According to ML-r²SCAN, Y₉C₄₀ (space group P3̄m1, #164) has an electrical resistivity at 300 K of 17 μΩ·cm.
According to ML-r²SCAN, Na4Sr9Zr2Bi9Sb (space group R3m) has a shear modulus μ of 17 GPa.
According to ML-r²SCAN, LaY₂RhAl₃Si₂ (space group Amm2, #38) has a shear modulus μ of 65 GPa.
At the ML-r2SCAN+rVV10 with HSE06 band edges level, the SnO2-terminated BaSnO₃(001)–AgMg(110) interface shows an electron injection barrier of -0.4 eV.
At the ML-r2SCAN+rVV10 with HSE06 band edges level, the YAlO₃(100)–NiAl(110) interface shows an electron injection barrier of 3.1 eV.
According to ML-r²SCAN, a TiBe₂B₄(112) slab (space group Immm, #71) has an E_ads(O) from r2SCAN of -2.0 eV.
At the ML-r²SCAN level, LiCu₂ (space group Fd3̄m, #227) shows an electrical resistivity at 300 K of 4.6 μΩ·cm.
At the ML-r²SCAN level, Y₂O₂(O₂) (space group C2/m, #12) shows an electronic contribution to the dielectric constant of 3.9.